We used a machine-learned model to estimate what the named method would give for every value below; these are not calculations or measurements. Some random noise has been added.

Our ML-predicted r2SCAN estimate of the interface segregation energy (lowest-energy interface site minus semiconductor bulk site) for interstitial S at the Hf5Ge3/Si(001) interface (remark: an idealized interface) is about -2.4 eV.
According to ML-predicted HSE06, the neutral-state binding energy for the 1NN complex of one Te atom in place of a host O atom with a single Bi atom replacing O in bixbyite Y2O3 equals 0.5 eV.
The entry for the Cr interstitial immediately neighbouring an extra Na atom between lattice sites in litharge-type SnO records the ML-predicted HSE06 pair stabilization energy (energy saved by combining two neutral defects into a neutral complex) as 0.8 eV.
Note that the ML-predicted HSE06 total association energy (energy released when the vacancy and all dopants come together, all species neutral) for the dopant-decorated vacancy Bi2MgV in Si (Fd-3m) is 5.77 eV.
We consider vanadium at an interstitial site where GdSi2 meets Si(001) (remark: an idealized interface), for which the ML-predicted r2SCAN segregation energy (best interface site versus semiconductor bulk, negative values favour pile-up) is -1.9 eV.
The ML-predicted r2SCAN data give the bulk-to-interface transfer energy (dopant energy at the best interface site minus that in the semiconductor) for a substitutional Be atom where HfC meets SiGe(001) (remark: an idealized interface) as -1.1 eV.
This section concerns a dopant-vacancy complex of composition Al3AsV in germanium, whose total binding energy (neutral cluster relative to all its separate neutral parts, positive if bound) in ML-predicted HSE06 is 2.9 eV.
Density functional theory with ML-predicted HSE06 puts the neutral-pair binding energy (positive when the pair is more stable than its separate neutral parts) for Nb substituting for Ge paired with an empty Si lattice site at nearest-neighbour distance in SiGe, ordered as zinc blende (the real alloy is random) at 2.7 eV.
The table lists the ML-predicted HSE06 pairing energy (isolated neutral defects minus neutral pair, positive if bound) for a monovacancy paired with Zr on a host lattice site at nearest-neighbour distance in Si as 2.70 eV.
If you need the binding energy (energy released when two neutral defects form a neutral pair) for the nearest-neighbour configuration of substitutional Re on the Si site and the Fe interstitial in silicon, ML-predicted HSE06 gives about 2.00 eV.
Note on an overlayer of Cu(001) on ZrN(001) (rock salt structure) with a sheet density of 3.6e14 S atoms per cm² at the buried interface (remark: not checked against measurements): work of separation after relaxation with ML-predicted r2SCAN is 0.8 J/m².
For C at a site normally held by Ga and Cl on the P sublattice in adjacent positions in the GaP (F-43m) lattice, the ML-predicted HSE06 binding energy (neutral pair relative to its separate neutral parts, positive if bound) is about 1.20 eV.
Property: attachment energy (one extra neutral interstitial joining a neutral cluster, positive if bound); system: the defect in Si made by adding an extra W atom between lattice sites to the dopant-decorated vacancy S3V; ML-predicted HSE06 value: about 1.5 eV.
ML-predicted r2SCAN | Cr(110) on MnP-type NiGe(011) with 1.1e15 F atoms per square centimetre trapped beneath the film (remark: not checked against measurements) | relaxed work of separation (impurity left on the energetically preferred surface) | 0.4 J/m²
